Estimates, from a fitted model

# ML-estimated formation enthalpy [eV/at.]; ML-estimated Debye temperature θ_D [K]; ML-estimated melting temperature [K]
LiAl2ZnP3: -0.70 474 1602
Cl9 K1 Mo3: -1.34 185 735
Cu1 F7 In1 Na2 (Imma): -2.60 337 1009
Pr2 S1 Se2: -2.30 253 1858
ordered Cs$_{1.5}$K$_{0.5}$CO$_3$: -1.96 198 975
Al3Rh5: -0.83 422 2021
F5 O11 Sb2 Se3 Y3: -2.42 299 1103
Ge4 Li15: -0.34 416 1019
Ca6 N3 P1: -1.05 475 1712
Se2O5F2: -0.92 211 306
Dy3 O7 V1: -3.51 419 2049
Rh1 W1 (P6$_3$/mmc): -0.20 410 2540
Dy2 I5 K3 S2: -1.82 153 1084
Hg7 I6 P4 Sn1 (P2$_1$3): -0.25 122 666
Ga4 La2 Zn13: -0.30 334 1138
Ti$_3$O$_{0.903}$N$_{0.387}$: -1.64 524 2179